All results below come from a machine-learned surrogate that estimates what the named method would give; none is a calculation or measurement. Some random noise has been added.

The entry for a single F interstitial bound to the S4V complex in diamond-cubic Ge (remark: all defects neutral) records the ML-estimated HSE06 binding energy of the added interstitial as 1.17 eV.
Entry for the Te2InV cluster in elemental silicon-I (remark: all defects neutral): ML-estimated HSE06 total vacancy-dopant binding energy = about 7.6 eV.
We consider the Mo–La complex (Mo_i–La_Si) in silicon (Si), for which the ML-estimated HSE06 binding energy (positive if they attract) (between neutral defects) is about 2.2 eV.
At the ML-estimated r2SCAN level, the interface segregation energy for a single Ni interstitial sitting between the ZrSi₂ (C49) film and the SiGe(100) surface (remark: an idealized interface) is -2.07 eV.
Checked the ML-estimated r2SCAN+rVV10 interfacial work of separation for an overlayer of Ir(111) on CeO₂(111) (fluorite structure) with 5.6 atoms of B per square nanometre at the buried interface (remark: this method failed a lab check: a work of adhesion's change between two substrates) and got 2.64 J/m2.
The ML-estimated HSE06 prediction for the attachment energy (one extra neutral interstitial joining a neutral cluster, positive if bound) of interstitial Cu added to a vacant site bordered by one Te in substitutional positions in diamond cubic Si (Fd-3m) is 3.6 eV.
Method: ML-estimated HSE06; property: stepwise interstitial binding energy; structure: the Cl interstitial attached to the In4V cluster in diamond cubic silicon (remark: all defects neutral); value: 3.6 eV.
The E_b (> 0 is attractive) for neutral pair from neutral constituents for the Hf-Cr pair (Hf_Si–Crᵢ) in zincblende Si₀.₅Ge₀.₅ (No. 216, chemically ordered alloy), according to ML-estimated HSE06, is about 1.39 eV.
Within ML-estimated r2SCAN, the segregation energy per atom (most stable interface position minus a position inside the semiconductor) for the Cl interstitial at the Ge(100) face beneath a layer of Ti₅Ge₃ (Mn5Si3 type) (remark: an idealized interface) comes to -2.0 eV.
